ML-r²SCAN predicts that a neutral Ti vacancy in Ti5Ga3 (P63/mcm) (Ti-rich) has a formation energy of 2.41 eV.
ML-r2SCAN+rVV10 gives a neutral vacancy on the Pb sublattice in Pb$_{4}$(CO$_{3}$)Cl$_{6}$·H$_{2}$O (P2$_{1}$/m, monoclinic) (Pb-rich) a formation energy of 5.02 eV.
ML-r2SCAN+rVV10 gives a neutral vacancy on the Se sublattice in NaCuNp$_{2}$Se$_{5}$ (Cmcm, orthorhombic) (Se-rich) a formation energy of 2.30 eV.
ML-r²SCAN predicts that a neutral vacancy on the O sublattice in spinel Ni$_{2}$MnO$_{4}$ (O-rich) has a formation energy of 3.67 eV.
ML-r²SCAN gives a neutral vacancy on the C sublattice in GaSr$_{4}$C$_{8}$ (F$\bar{4}$3m, cubic) (C-rich) a formation energy of -0.03 eV.
ML-r²SCAN gives a neutral vacancy on the Ru sublattice in LuSc$_{2}$WRu$_{4}$ (Fd$\bar{3}$m, cubic) (Ru-rich) a formation energy of 2.03 eV.
ML-r²SCAN predicts that a neutral vacancy on the O sublattice in ScRhO$_{3}$ (Cmcm, orthorhombic) (O-rich) has a formation energy of 3.52 eV.
ML-r²SCAN gives a neutral vacancy on the O sublattice in KBaScWO$_{6}$ (P3m1, trigonal) (O-rich) a formation energy of 5.78 eV.
ML-r²SCAN predicts that a neutral In vacancy in Zr10Fe4Pt6In6Sb3Te (P1) (In-rich) has a formation energy of 2.75 eV.
ML-r²SCAN gives a neutral N vacancy in Ce2N (P42/mnm) (N-rich) a formation energy of 3.90 eV.
ML-r²SCAN gives a neutral vacancy on the Co sublattice in Ta$_{4}$Co$_{5}$ (I4/mmm, tetragonal) (Co-rich) a formation energy of 1.80 eV.
ML-r²SCAN predicts that a neutral N vacancy in AcCoN2 (Amm2) (N-rich) has a formation energy of 0.82 eV.
ML-r²SCAN predicts that a neutral vacancy on the Sr sublattice in SrHfO$_{3}$ (I4/mcm, tetragonal) (Sr-rich) has a formation energy of 9.50 eV.
ML-r²SCAN gives a neutral vacancy on the Se sublattice in La$_{3}$AlSe$_{6}$ (P2/m, monoclinic) (Se-rich) a formation energy of 3.14 eV.
ML-r2SCAN+U gives a neutral O vacancy in Ge18Ta2O41 (C2) (O-rich) a formation energy of 2.60 eV.
ML-r2SCAN+rVV10 predicts that a neutral vacancy on the Ag sublattice in Ag$_{2}$HgGeTeSe$_{3}$ (Cm, monoclinic) (Ag-rich) has a formation energy of 0.25 eV.
ML-r²SCAN predicts that a neutral O vacancy in Mn10AgRh3O24 (Immm) (O-rich) has a formation energy of 2.54 eV.
ML-r²SCAN gives a neutral vacancy on the Cu sublattice in CuCsTe (P31c, trigonal) (Cu-rich) a formation energy of -0.33 eV.
ML-r²SCAN predicts that a neutral vacancy on the N sublattice in LiZrNTe (P3m1, trigonal) (N-rich) has a formation energy of 3.57 eV.
ML-r²SCAN predicts that a neutral N vacancy in HfCo5N4 (C2/m) (N-rich) has a formation energy of 0.53 eV.
ML-r²SCAN gives a neutral vacancy on the Tl sublattice in TlAgMgCuSe$_{4}$ (C2/m, monoclinic) (Tl-rich) a formation energy of 1.95 eV.
ML-r²SCAN gives a neutral vacancy on the O sublattice in Ba$_{7}$SrMn$_{4}$Fe$_{4}$O$_{24}$ (R3m, rhombohedral) (O-rich) a formation energy of 0.37 eV.
ML-r²SCAN gives a neutral vacancy on the S sublattice in Cd$_{8}$Ga$_{8}$AsP$_{7}$S$_{8}$ (P1, triclinic) (S-rich) a formation energy of 3.00 eV.
ML-r²SCAN predicts that a neutral vacancy on the N sublattice in CsTaN$_{2}$ (I$\bar{4}$2d, tetragonal) (N-rich) has a formation energy of 4.25 eV.
ML-r²SCAN predicts that a neutral N vacancy in SrNiGeN (P4/nmm) (N-rich) has a formation energy of 1.58 eV.
ML-r²SCAN predicts that a neutral vacancy on the Ge sublattice in Dy$_{3}$Zr$_{12}$GeSe$_{2}$N$_{6}$ (P6$_{3}$/mmc, hexagonal) (Ge-rich) has a formation energy of 2.84 eV.
ML-HSE gives a neutral vacancy on the S sublattice in CdCu$_{2}$Hg$_{3}$CS$_{7}$ (P1, triclinic) (S-rich) a formation energy of 1.03 eV.
ML-r²SCAN predicts that a neutral vacancy on the Pt sublattice in BaMg$_{2}$Pt (Cmcm, orthorhombic) (Pt-rich) has a formation energy of 2.74 eV.
ML-r²SCAN predicts that a neutral vacancy on the O sublattice in CuBiO(PO$_{4}$) (Pnma, orthorhombic) (O-rich) has a formation energy of 3.45 eV.
ML-r2SCAN+U gives a neutral vacancy on the Zn sublattice in Zn$_{14}$CoNiO$_{16}$ (P4/mmm, tetragonal) (Zn-rich) a formation energy of 3.39 eV.
ML-r²SCAN predicts that a neutral vacancy on the O sublattice in ordered Mg$_{0.5}$Zn$_{0.5}$O (P2/m, monoclinic) (O-rich) has a formation energy of 4.85 eV.
ML-r²SCAN predicts that a neutral vacancy on the Sb sublattice in PdCu$_{3}$Sb (P4/nmm, tetragonal) (Sb-rich) has a formation energy of 1.11 eV.